Rough figures, taken from calculations and perturbed at random

When vacancy-assisted N on O sites (with V_O) with charge +1 in HfO2 [Pca21] (polar orthorhombic) is calculated with approximate r2SCAN, the migration barrier (along [0 0 1]) is 1.44 eV. When the Cl interstitial, q = -1 in ZnS [F-43m] (zinc-blende) is calculated with approximate r2SCAN, the energy barrier for diffusion (excluding formation) (in all three dimensions) is 0.28 eV.